glassy Ge$_{27}$Sb$_{13}$Te$_{29}$Se$_{31}$ (at.%) | ML-r2SCAN with HSE06's shift (remark: a learned potential made the glass; this method failed a lab check) | estimated Tauc gap 0.86 eV
glassy W$_{9}$Ge$_{47}$Te$_{44}$ (at.%) | ML-r2SCAN with HSE06's shift (remark: a learned potential made the glass; this method failed a lab check) | estimated Tauc gap 0.53 eV
amorphous Sb26In15Se59 | ML-r2SCAN with HSE06's shift (remark: a learned potential made the glass; this method failed a lab check) | estimated Tauc gap 1.33 eV
glassy ZnO–Lu$_{2}$O$_{3}$ (87.6 mol% ZnO, 12.4 mol% Lu$_{2}$O$_{3}$) | ML-r2SCAN with HSE06's shift (remark: a learned potential made the glass; this method failed a lab check) | estimated Tauc gap 2.68 eV